Approximate values from a learned model for materials that may not exist (not simulated directly):

Q: What does ML-r²SCAN and r²SCAN+rVV10 give for Ag₂ZnSiS₃Se in P6₃/m?
A: The high-frequency dielectric constant is 6.0.

Q: What does ML-HSE06 give for Al₁₇O₂₄(AsO₄) in R3?
A: The high-frequency dielectric constant is 3.0.

Q: What does ML-r2SCAN give for high-temperature Ba₃Y(BO₃)₃?
A: The r2SCAN high-frequency relative permittivity is 3.2.

Q: What does ML-r2SCAN give for LuP₂O₂N₃ in P1̄?
A: The r2SCAN high-frequency relative permittivity is 4.1.

Task: estimate the ML-r2SCAN result for Mg₄CdS₅ in Cmc2₁.
Answer: r2SCAN high-frequency relative permittivity 4.1

Q: What does ML-HSE06 give for CuPAsS in R3m?
A: The high-frequency dielectric constant is 10.

Q: What does ML-r2SCAN give for La₂ZnO₄ in Cmce?
A: The high-frequency dielectric constant is 4.7.

Task: estimate the ML-HSE06 result for P₂Se₂O₉ in Cc.
Answer: high-frequency dielectric constant 3.8

Task: estimate the ML-r2SCAN result for GdTaO₄ in P2₁/c.
Answer: high-frequency dielectric constant 4.8

Q: What does ML-HSE06 give for Na₂SnH₂F₈ in C2/m?
A: The high-frequency dielectric constant is 1.9.

Task: estimate the ML-HSE06, on the structure from r²SCAN+U result for Ni₂CoReO₆ in P2₁/c.
Answer: high-frequency dielectric constant (HSE06) 6.5

Task: estimate the ML-HSE06 result for NdAl3(BO3)4 in R32.
Answer: high-frequency dielectric constant 3.0

Q: What does ML-HSE06 give for LaYCu2O2Se2 in P4mm?
A: The high-frequency dielectric constant is 6.6.

Q: What does ML-HSE06 give for Ga₂GeO₅ in Pnnm?
A: The high-frequency dielectric constant is 3.1.

Task: estimate the ML-r²SCAN+U and HSE06 result for Ra2YUO6 in I4/m.
Answer: high-frequency dielectric constant 4.0

Q: What does ML-r2SCAN give for Cu2MgSnTe4 in Pmn21?
A: The r2SCAN high-frequency relative permittivity is 11.

Q: What does ML-r²SCAN and r²SCAN+rVV10 give for Ag₆Ge₂Au₂Se₇S in Imm2?
A: The high-frequency dielectric constant is 10.

Q: What does ML-HSE06 give for Lu₃Mg₂CrS₈ in R3̄m?
A: The high-frequency dielectric constant is 5.3.

Q: What does ML-HSE06 give for Tl2CdMnF6 in Fm-3m?
A: The high-frequency dielectric constant is 2.9.

Task: estimate the ML-HSE06, on the structure from r²SCAN+U result for La₄Sc₄Cu₄ZrTiO₂₀ in P1̄.
Answer: high-frequency dielectric constant 4.6

Task: estimate the ML-r²SCAN and r²SCAN+rVV10 result for CdGa4As4S in R3m.
Answer: high-frequency dielectric constant 10

Q: What does ML-r2SCAN give for SrY₂In₂Te₅Se in P1̄?
A: The r2SCAN high-frequency relative permittivity is 9.

Q: What does ML-r2SCAN give for Zn₄OF₆ in P4₂/nmc?
A: The high-frequency dielectric constant is 2.7.

Q: What does ML-r2SCAN give for LiTiON in P4/mmm?
A: The r2SCAN high-frequency relative permittivity is 11.